Estimates from a network trained on simulations (not calculations)

When the (10-11) surface of Fe2Pd2C (space group P-3m1) is calculated with ML-DFT-r2SCAN, the work function is 4.49 eV.
We ran ML-DFT-r2SCAN on CoSc6AlO12 (space group R-3) (temperature: 300) and found that its mean lattice thermal conductivity with one isotope of each element at 300 K by the Boltzmann equation in r2SCAN is 18.6 W/(m K).
When crystalline Zr3Mo on amorphous ZrO2 is calculated with ML-DFT-r2SCAN (remark: a learned potential made the glass), the unrelaxed work of separation is 4.13 J/m².
We ran ML-r²SCAN with HSE06 band edges on a silicon-on-boron substitution in Mg8B5N10I (space group Imma, orthorhombic) (remark: further charges may be stable) and found that its transition level above valence band (0/-1) is 3.03 eV.
When the (111) face of Ir9RuCr2 (space group P4/mmm, tetragonal) is calculated with ML-RPBE, the adsorption energy of O by RPBE is -0.09 eV.
When Si0.46Hf0.41Al0.13O1.632N0.202 glass is calculated with ML-r²SCAN with HSE06's shift (remark: a learned potential made the glass; this method failed a lab check), the estimated Tauc gap is 5.04 eV.
We ran ML-r²SCAN+rVV10 on the (11-1) surface of Ga5B5As2P8 (space group C2/m) and found that its surface energy is 1.28 J/m2.
We ran ML-RPBE on the (100) face of AuAsSe (space group Pbcn, orthorhombic) and found that its adsorption energy of N by RPBE is 2.18 eV.
When VCuNaO4 (space group P21/c, monoclinic) is calculated with ML-DFT-r2SCAN, the mean electron effective mass is 14.6 m_e.
We ran ML-DFT-r2SCAN on the (116) face of ThPdO4 (space group I41/amd, tetragonal) and found that its surface energy is 1.15 J/m2.
When the Pnma Pd3B(001)/I4/mmm Ca4P2O(110) interface is calculated with ML-r²SCAN+rVV10 (remark: this method failed a lab check), the work of separation is 1.67 J/m².
When InSiAsS (space group R3m, rhombohedral) is calculated with ML-r²SCAN+rVV10, the bulk modulus is 33.3 GPa.
When Rh4SmTe2 (space group I4/mcm, tetragonal) is calculated with ML-DFT-r2SCAN, the shear modulus is 45.5 GPa.
We ran ML-r²SCAN+rVV10 on C14H18N2O3S (space group P-1) and found that its formation energy is -0.20 eV/atom.
We ran ML-r²SCAN with HSE06 band edges on a CrSi contact to Si(001), with interfacial Sn (remark: this method failed a lab check) and found that its electron barrier is 0.57 eV.
We ran ML-DFT-r2SCAN on a crystalline Ag3Ni/amorphous ZrO2 stack, interfacial oxygen 2 nm⁻² (remark: a learned potential made the glass; this method failed a lab check) and found that its effective work function is 4.89 eV.
We ran ML-DFT-r2SCAN on Y3Si2BAu (space group Immm, orthorhombic) and found that its plasma frequency is 2.59 eV.
When V on Hf's site in HfW2O8 (space group P213) is calculated with ML-DFT-HSE06 (remark: further charges may be stable), the transition level above valence band (0/-1) is 2.80 eV.
We ran ML-DFT-r2SCAN on Zr10Bi2Te3N5 (space group Pc) and found that its shear modulus is 60 GPa.
We ran ML-DFT-r2SCAN on ZrHfSi (space group Fmmm, orthorhombic) and found that its bulk modulus is 140 GPa.
We ran ML-DFT-HSE06 on Ba6GePSe2 (space group P21/m) and found that its estimated band gap is 0.00 eV.
We ran ML-r²SCAN+rVV10 on Im-3m Nb(110) on P6322 CaTa4O11(11-20) (remark: this method failed a lab check) and found that its work of separation is 2.15 J/m².
When MnScCs2O6 (space group Fm-3m, cubic) is calculated with ML-DFT-r2SCAN, the hole mass is 2.90 m_e.
When the (001) face of CuAu-ordered copper aluminum sulfide is calculated with ML-r²SCAN+rVV10, the ionization energy is 4.95 eV.
We ran an ML model of a dielectric-dependent hybrid + SOC on the KTaxSb1−xO3 (x = 0.25)–KTaO3 heterointerface, (001) orientation, at the in-plane lattice constant of KTaO3 (remark: this method failed a lab check) and found that its electron barrier from the first layer into the second is 1.05 eV.
When Tl2Al3Ti3O10 (space group Cmce, orthorhombic) is calculated with ML-DFT-r2SCAN (remark: without LO-TO splitting), the highest zone-center phonon frequency is 896 cm-1.
We ran ML-DFT-r2SCAN on GaCd2AuS4 (space group I-4, tetragonal) and found that its shear modulus is 18.3 GPa.
When RhNbV2 (space group P4/mmm, tetragonal) is calculated with ML-DFT-r2SCAN, the plasma frequency is 4.37 eV.
When Pnnm RuP2(010) on top of P21/c Ag2SiS3(10-1) is calculated with ML-r²SCAN+rVV10 with HSE06 band edges, the valence offset (film less substrate) is 0.25 eV.
We ran an ML model of the study of adsorption in HSE06 (starting from r²SCAN's structures) on the (010) face of Mn3Be4PdNi5 (space group Cmmm, orthorhombic) and found that its adsorption energy of HCOO by HSE06 is -1.86 eV.
We ran ML-DFT-r2SCAN on Os3H (space group P-4m2) and found that its estimated band gap is 0.00 eV.
When the (100) surface of Ba5ZrTi7O21 (space group I4/mcm) (from the bulk band edges) is calculated with ML-DFT-HSE06, the ionization energy is 6.59 eV.